Compound & Space group & Functional & Result \\
\hline
calcium iridium oxide Ca$_{2}$IrO$_{4}$ & Pbca, no. 61 & ML-r²SCAN & electronic permittivity 7.7 \\
Zn5HgGe9Sb4P12 & P1 & ML-r2SCAN and r2SCAN+rVV10 & electronic permittivity 13 \\
Na$_{2}$BeGeSe$_{4}$ & Cm, no. 8 & ML-r²SCAN & electronic permittivity by r2SCAN 5.2 \\
strontium scandium selenide Sr$_{2}$Sc$_{2}$Se$_{5}$ & Cmc2$_{1}$, no. 36 & ML-r²SCAN & electronic permittivity by r2SCAN 6.6 \\